Surrogate-model predictions

| compound | method | work of separation W_sep [J/m^2] |
|---|---|---|
| LaPd3 (100) covered by silver subfluoride (01-11) | surrogate r²SCAN+rVV10 | 2.33 |